Values estimated by a neural network for real and hypothetical materials.

According to ML-r²SCAN+rVV10 with HSE06 band edges, monolayer MoS2 on Rh(111) (remark: this method failed a lab check) has a Schottky barrier Φn of 0.86 eV.

At the ML-r²SCAN+rVV10 with HSE06 band edges level, BiOBr monolayer in contact with Cu (110) (remark: this method failed a lab check) shows a Schottky barrier Φn of -0.58 eV.

At the ML-r²SCAN+rVV10 with HSE06 band edges level, BiOI monolayer in contact with Ag (100) (remark: this method failed a lab check) shows a Schottky barrier Φn of -0.57 eV.

At the ML-r²SCAN+rVV10 with HSE06 band edges level, monolayer BiOBr on Sn(101) (remark: this method failed a lab check) shows a Schottky barrier Φn of -0.35 eV.

At the ML-r²SCAN+rVV10 with HSE06 band edges level, PbI2 monolayer in contact with TiC (100) (remark: this method failed a lab check) shows a Schottky barrier Φn of 0.29 eV.

According to ML-r²SCAN+rVV10 with HSE06 band edges, BiOCl monolayer in contact with Cu (111) (remark: this method failed a lab check) has a Schottky barrier Φn of -0.25 eV.

According to ML-r²SCAN+rVV10 with HSE06 band edges, PdSe2 monolayer in contact with Au (111) (remark: this method failed a lab check) has a Schottky barrier Φn of 0.87 eV.

According to ML-r²SCAN+rVV10 with HSE06 band edges, ZrS3 monolayer in contact with Ca2N (remark: this method failed a lab check) has a Schottky barrier Φn of 0.19 eV.

At the ML-r²SCAN+rVV10 with HSE06 band edges level, GaTe monolayer in contact with Cd (10-10) (remark: this method failed a lab check) shows a Schottky barrier Φn of 0.53 eV.

At the ML-r²SCAN+rVV10 with HSE06 band edges level, α-In2Se3 monolayer (tetrahedral In down) in contact with Sn (101) (remark: this method failed a lab check) shows a Schottky barrier Φn of 0.32 eV.

At the ML-r²SCAN+rVV10 with HSE06 band edges level, monolayer ZrS2 on Cu(110) (remark: this method failed a lab check) shows a Schottky barrier Φn of 0.35 eV.

At the ML-r²SCAN+rVV10 with HSE06 band edges level, monolayer PtSe2 on Os(10-10) (remark: this method failed a lab check) shows a Schottky barrier Φn of 1.30 eV.

At the ML-r²SCAN+rVV10 with HSE06 band edges level, monolayer MoSi2N4 on Ag(100) (remark: this method failed a lab check) shows a Schottky barrier Φn of 0.09 eV.

According to ML-r²SCAN+rVV10 with HSE06 band edges, PdS2 monolayer in contact with Zn (10-10) (remark: this method failed a lab check) has a Schottky barrier Φn of 0.53 eV.

At the ML-r²SCAN+rVV10 with HSE06 band edges level, monolayer MoTe2 on VN(100) (remark: this method failed a lab check) shows a Schottky barrier Φn of 0.30 eV.

At the ML-r²SCAN+rVV10 with HSE06 band edges level, monolayer GeS on NbS2 (remark: this method failed a lab check) shows a Schottky barrier Φn of 2.21 eV.

According to ML-r²SCAN+rVV10 with HSE06 band edges, ZrNCl monolayer in contact with NiSi2 (110) (remark: this method failed a lab check) has a Schottky barrier Φn of 0.27 eV.

At the ML-r²SCAN+rVV10 with HSE06 band edges level, ZrS3 monolayer in contact with Pd (100) (remark: this method failed a lab check) shows a Schottky barrier Φn of 0.46 eV.

According to ML-r²SCAN+rVV10 with HSE06 band edges, arsenene monolayer in contact with Mo (111) (remark: this method failed a lab check) has a Schottky barrier Φn of 1.10 eV.

According to ML-r²SCAN+rVV10 with HSE06 band edges, monolayer HfSe2 on Cu(111) (remark: this method failed a lab check) has a Schottky barrier Φn of 0.17 eV.

According to ML-r²SCAN+rVV10 with HSE06 band edges, WSSe monolayer (Se side down) in contact with Td-WTe2 (remark: this method failed a lab check) has a Schottky barrier Φn of 1.26 eV.

According to ML-r²SCAN+rVV10 with HSE06 band edges, arsenene monolayer in contact with Pb (111) (remark: this method failed a lab check) has a Schottky barrier Φn of 0.59 eV.

At the ML-r²SCAN+rVV10 with HSE06 band edges level, WS2 monolayer in contact with Ta (110) (remark: this method failed a lab check) shows a Schottky barrier Φn of 0.84 eV.

According to ML-r²SCAN+rVV10 with HSE06 band edges, monolayer SnO on RuO2(110) (remark: this method failed a lab check) has a Schottky barrier Φn of 2.32 eV.